| compound | functional | unrelaxed W_sep [J m⁻²] |
|---|---|---|
| 1L ZrSe2 supported on TiN (110) | ML-r²SCAN+rVV10 | 1.5 |
| monolayer PbI2 on TiN(110) | ML-r²SCAN+rVV10 | 1.6 |